Approximate values from a learned model for possibly hypothetical materials:

formula  method  remark  separation work [J/m^2]
GeO2(110) (rutile type) with a Nb(110) overlayer  ML-r2SCAN+rVV10  this method failed a lab check  2.71
Al(111) on ZnO(11−20) (wurtzite structure)  ML-r2SCAN+rVV10  this method failed a lab check  1.53
In(101) on Pd-ended PdCoO2(0001) (delafossite structure)  ML-r2SCAN+rVV10  this method failed a lab check  3.70
lithium metasilicate-structured Li2SiO3(100) with a Cu3Au(111) overlayer  ML-r2SCAN+rVV10  this method failed a lab check  0.51
Al(001) on Sn-ended CaSnO3(010) (orthorhombic perovskite structure)  ML-r2SCAN+rVV10  this method failed a lab check  2.40
Pd(111) on ThO2(111) (fluorite structure)  ML-r2SCAN+rVV10  this method failed a lab check  1.33
X1 oxyorthosilicate-structured La2SiO5(100) with a Ru(0001) overlayer  ML-r2SCAN+rVV10  this method failed a lab check  1.17
ruthenium diboride-structured OsB2(110) with a RuAl(110) overlayer  ML-r2SCAN+rVV10  this method failed a lab check  4.29
berlinite-structured GaPO4(01−12) with a W(110) overlayer  ML-r2SCAN+rVV10  this method failed a lab check  1.83
fluorite-structured BaF2(111) with an Al3Sc(111) overlayer  ML-r2SCAN+rVV10  this method failed a lab check  0.55
B-type pentoxide-structured Ta2O5(110) with a Nb(110) overlayer  ML-r2SCAN+rVV10  this method failed a lab check  1.96
Bi(0001) on NbN(001) (rock salt structure)  ML-r2SCAN+rVV10  this method failed a lab check  0.81